Estimates, from a fitted model

Columns: ML-estimated band gap energy [eV]; ML-estimated high-frequency dielectric constant; ML-estimated melting temperature T_m [K]; ML-estimated volume per atom [Å³ per atom]
Bi2RbCl7: 3.41 4.04 650 28.8
HfTl2GeSe4: 1.17 10.4 1100 26.8
Al2MgP2As2Si: 2.08 8.0 1700 21.6
Al0.2In0.8As [F-43m]: 0.83 11.0 1200 26.6
In0.96Zn0.04Te: 0.58 13.8 910 30.9
KGeSb: 0.67 10.7 850 31.8
Na4Ga4Si19: 0.94 13.0 1000 20.2
C4H6FO6Tb0.85Pd0.15 [C2/m]: 4.02 2.53 630 10.42
Zr3N3.96Bi0.04 [I-43d]: 1.57 10.7 2600 11.07
Cu3Al0.7In0.3N0.89: 1.18 9.2 1200 11.85
H4PbC2O4.8S1.2: 3.72 3.55 630 11.40
AgTiS2: 0.70 12.5 1400 18.05
LaSbTeSO: 0.78 12.2 1300 24.7
Os0.7Ru0.3AsS: 1.18 15.0 1600 16.16
VLiSbO5: 1.89 4.05 1500 11.26
ZrAgVS3: 0.85 9.9 1500 18.90
Zr0.94Ti0.06S2: 1.62 8.2 1600 22.3
TlScP2S6: 2.35 5.5 1100 23.9
Cs2SnI5.48Cl0.52: 1.28 4.53 710 43.5
ZnVSr2O6: 2.51 4.65 1600 12.36
TiSe0.8Te0.2S: 0.16 15.2 1300 21.1
KPb2Pr2Se9Yb: 0.77 9.6 1300 27.7
Mg1.75EuCd0.25Sb2 [P-3m1]: 0.74 10.7 1400 29.4
Co3Br50Ga8: 2.30 4.10 390 33.2